Surrogate-model predictions

ML-estimated DFT-HSE06 gives a Ni_C-O_C pair in diamond (C) a complex binding energy (> 0 is attractive) for (Ni_C–O_C)^{0} formed from Ni_C^{0} + O_C^{0} of 4.71 eV.

surrogate DFT-HSE06 gives an In_Cd-Y_Cd pair in zinc-blende CdTe (F-43m, cubic) a complex binding energy (> 0 is attractive) for (In_Cd–Y_Cd)^{2+} formed from In_Cd^{+} + Y_Cd^{+} of -0.22 eV.

surrogate DFT-HSE06 predicts that a P_Si-S_O pair in quartz (SiO2) (P3_221, trigonal) has a complex binding energy (> 0 is attractive) for Fermi level at the valence band maximum of -1.33 eV.

ML-DFT-HSE06 predicts that Cl on C's site next to interstitial Li in 4H-SiC (P63mc) has a complex binding energy (> 0 is attractive) for (Cl_C–Li_i)^{2+} formed from Cl_C^{+} + Li_i^{+} of 0.86 eV.

ML-estimated DFT-HSE06 gives a C_O-Ga_Zn pair in wurtzite ZnO a complex binding energy (> 0 is attractive) for Fermi level in the middle of the gap of 0.24 eV.

ML-predicted DFT-HSE06 predicts that a Sn_Mg-Sr_Mg pair in rock-salt MgO has a complex binding energy (> 0 is attractive) for (Sn_Mg–Sr_Mg)^{-} formed from Sn_Mg^{-} + Sr_Mg^{0} of 0.19 eV.

ML-predicted DFT-HSE06 gives F on O's site next to Mn on Ga's site in beta-Ga2O3 (C2/m) a complex binding energy (> 0 is attractive) for Fermi level at the host's own trapped hole's level of -0.78 eV.

ML-DFT-HSE06 predicts that a substitutional lanthanum impurity at the hafnium site next to a vanadium interstitial in m-HfO2 has a complex binding energy (> 0 is attractive) for (La_Hf–vanadium_i)^{-} formed from La_Hf^{-} + vanadium_i^{0} of 0.36 eV.

ML-predicted DFT-HSE06 gives Ba on Zr's site next to interstitial Cl in monoclinic ZrO2 (P21/c) a complex binding energy (> 0 is attractive) for (Ba_Zr–Cl_i)^{-} formed from Ba_Zr^{2-} + Cl_i^{+} of 1.14 eV.

ML-DFT-HSE06 predicts that Cl on N's site next to Hf on Al's site in wurtzite AlN (P63mc) has a complex binding energy (> 0 is attractive) for (Cl_N–Hf_Al)^{+} formed from Cl_N^{0} + Hf_Al^{+} of 1.27 eV.

ML-predicted DFT-HSE06 gives a Cu_Si-F_O pair in zircon-type HfSiO4 a complex binding energy (> 0 is attractive) for Fermi level in the middle of the gap of 2.33 eV.

surrogate DFT-HSE06 predicts that a B_Hf-W_Zr pair in monoclinic ordered Hf0.5Zr0.5O2 (Pc, monoclinic) (ordered alloy phase) has a complex binding energy (> 0 is attractive) for (B_Hf–W_Zr)^{+} formed from B_Hf^{-} + W_Zr^{2+} of 1.02 eV.

ML-estimated DFT-HSE06 gives Li on Al's site next to Mo on Al's site in alpha-Al2O3 (R-3c) a complex binding energy (> 0 is attractive) for neutral pair from neutral constituents of 6.48 eV.

ML-estimated DFT-HSE06 predicts that a Cu_Si-Se_Si pair in Si-I has a complex binding energy (> 0 is attractive) for neutral pair from neutral constituents of 2.52 eV.

ML-estimated DFT-HSE06 gives a Cu_In-O_i pair in bixbyite In2O3 (Ia-3, cubic) a complex binding energy (> 0 is attractive) for (Cu_In–O_i)^{0} formed from Cu_In^{0} + O_i^{0} of 1.41 eV.

estimated DFT-HSE06 gives a Mo_Ga-Mn_i pair in ZB GaAs a complex binding energy (> 0 is attractive) for neutral pair from neutral constituents of 0.85 eV.